Estimates for ideal, clean interfaces

Pm-3m TmTl(110) on I4/mcm Hf2Si(101) / ML-r2SCAN+rVV10 / interface separation energy: 2.47 J m⁻²
rutile RuO₂(110)/tetragonal NbTe₄(100) junction / ML-r2SCAN+rVV10 / interface separation energy: 0.81 J m⁻²
ε-GaSe(0001)/orthorhombic YCuS₂(100) junction / ML-r2SCAN+rVV10 / interface separation energy: 0.26 J m⁻²
Pd(111) in contact with rock salt-type BaO(110) / ML-r2SCAN+rVV10 (remark: this method failed a lab check: a work of adhesion's change between two substrates) / work of interfacial separation per unit area: 1.4 J m⁻²
fcc Au(100)/orthorhombic ZrPtGe(100) junction / ML-r2SCAN+rVV10 / interface separation energy: 3.57 J m⁻²
TiN(001) in contact with Mo-ended rhombohedral MoB2-type MoB₂(0001) / ML-r2SCAN+rVV10 (remark: this method has passed no lab check, and failed one on pairs that react) / work of interfacial separation per unit area: 2.76 J m⁻²
cubic HfC(100)/cubic Rb₂SnCl₆(100) junction / ML-r2SCAN+rVV10 (remark: this method failed a lab check: work of separation) / interface separation energy: 0.29 J m⁻²
cubic ZnSe₂(100)/tetragonal NiF₂(110) junction / ML-r2SCAN+rVV10 / interface separation energy: 0.48 J m⁻²
cubic PtAl(111)/trigonal La₂O₃(0001) junction / ML-r2SCAN+rVV10 (remark: this method failed a lab check: work of separation) / interface separation energy: 1.68 J m⁻²
Im-3m Ta(110) on I41/a SrZnF4(112) / ML-r2SCAN+rVV10 (remark: this method failed a lab check: work of separation) / interface separation energy: 1.43 J m⁻²
cubic ScPd₃(110)/orthorhombic MoO₃(100) junction / ML-r2SCAN+rVV10 (remark: this method failed a lab check: work of separation) / interface separation energy: 2.2 J m⁻²
P-3m1 La2O3(0001) on I4/mmm Tb2O2Te(101) / ML-r2SCAN+rVV10 / interface separation energy: 1.04 J m⁻²
rhombohedral GeTe(112̄0)/cubic SrZrO₃(100) junction / ML-r2SCAN+rVV10 / interface separation energy: 0.65 J m⁻²
P63/mmc Ti3Al(0001) on P6/mmm AlB2(0001) / ML-r2SCAN+rVV10 / interface separation energy: 6.09 J m⁻²
trigonal TiTe₂(0001)/cubic Mo₃Ga(110) junction / ML-r2SCAN+rVV10 / interface separation energy: 2.02 J m⁻²
Fd-3m Si(111) on F-43m CdTe(110) / ML-r2SCAN+rVV10 / interface separation energy: 1.38 J m⁻²